{"compound": "amorphous Y0.48Si0.45Ta0.07O1.795", "method": "an ML model of a learned potential", "density [g/cm^3]": 4.2}
{"compound": "MnGe", "space_group": "P213", "system": "Ge and Mn on each other's sites, charge: 0", "method": "ML-r2SCAN", "swap energy ΔE_swap for two nearby atoms [eV]": 1.7}
{"compound": "Ac2Se3", "space_group": "No. 12", "system": "V(Se)", "method": "ML-r2SCAN with HSE06 band edges", "remark": "further charges may be stable", "ε(0/1+) − E_v [eV]": 2.4}
{"compound": "CaHfMg14", "space_group": "No. 123", "system": "(001)-oriented surface", "method": "an ML model of the study of adsorption in HSE06+D4 (starting from r2SCAN's structures)", "ΔE_ads of N (HSE06-D4) [eV]": -1.3}
{"compound": "GaAs/In0.25Al0.25Ga0.5As heterojunction on GaAs(110)", "method": "ML-HSE06 with spin–orbit coupling", "remark": "this method failed a lab check", "conduction band offset ΔE_c (positive if lower in GaAs) [eV]": 0.1}
{"compound": "PbSn2GaSe4", "space_group": "Cm", "method": "ML-r2SCAN+rVV10", "rigidity modulus [GPa]": 14}
{"compound": "La3LiO5", "space_group": "No. 33", "method": "ML-r2SCAN", "optical permittivity ε_opt": 4.3}
{"compound": "Cr3Ga2Ag4Ir4", "space_group": "C2/m", "method": "ML-r2SCAN", "bulk elastic modulus [GPa]": 157}
{"compound": "SiO₂-MgO-Al₂O₃-Ta₂O₅ glass (20 mol% MgO, 6.7 mol% Al₂O₃ and 4.4 mol% Ta₂O₅, balance SiO₂)", "method": "ML-HSE06", "remark": "a learned potential made the glass", "estimated band gap including tail states [eV]": 5.3}
{"compound": "AlNiO4Sc", "space_group": "No. 111", "method": "ML-r2SCAN+U and HSE06", "static relative permittivity": 12}
{"compound": "MgCuAgSnSeI3", "space_group": "P3m1", "system": "Ag vacancy", "method": "ML-DD-RSH-CAM", "remark": "further charges may be stable", "ε(1-/0) − E_v [eV]": 0.2}
{"compound": "Al14Ba12O33", "space_group": "No. 1", "method": "ML-PBE0", "optical permittivity ε_opt": 2.8}
{"compound": "bilayer BiNiI", "method": "ML-r2SCAN+rVV10", "remark": "this method failed a lab check", "work of separation [J m⁻²]": 0.31}
{"compound": "PrH2 (110)/Na2S (111) Schottky contact", "method": "ML-r2SCAN+rVV10 with HSE06 band edges", "remark": "this method failed a lab check; 4f levels left out", "Schottky barrier height for electrons [eV]": 0.1}
{"compound": "Al2HfSe5", "space_group": "No. 12", "system": "neutral V(Al), Al-rich growth conditions", "method": "ML-r2SCAN+rVV10", "ΔE_f [eV]": 3.8}
{"compound": "Sb3Co/amorphous ZrO2 gate stack", "method": "ML-r2SCAN", "remark": "a learned potential made the glass; this method failed a lab check", "WF_eff [eV]": 4.7}
{"compound": "Mn in W at 600 K", "method": "ML-r2SCAN", "intergranular segregation free energy [eV]": -0.7}
{"compound": "B2K3Sb3Se8", "space_group": "No. 76", "method": "ML-r2SCAN", "optical permittivity ε_opt": 6.2}
{"compound": "Sn3(PO4)2 (tin(II) phosphate)", "space_group": "No. 14", "system": "(011)-oriented surface, from the bulk band edges", "method": "ML-r2SCAN", "IP [eV]": 6.4}
{"compound": "Nb5O16Si7", "space_group": "No. 2", "method": "ML-r2SCAN+U", "estimated band-gap energy [eV]": 0.4}
{"compound": "O3SnTi", "space_group": "No. 11", "system": "Al(Ti)", "method": "ML-r2SCAN+rVV10 with HSE06 band edges", "remark": "further charges may be stable", "ε(1-/0) − E_v [eV]": 0.6}
{"compound": "interface between PtAl2 and β-Ga2O3 (001)", "method": "ML-r2SCAN", "interfacial energy γ [J m⁻²]": -1.6}
{"compound": "amorphous Hf54Lu26Nb20 oxynitride with 25% N", "method": "ML-r2SCAN+rVV10", "remark": "a learned potential made the glass", "formation energy per atom (E_form) [eV/atom]": -3.1}
{"compound": "In2Se3Ta", "space_group": "No. 71", "system": "(001)-oriented surface", "method": "ML-RPBE", "WF [eV]": 3.8}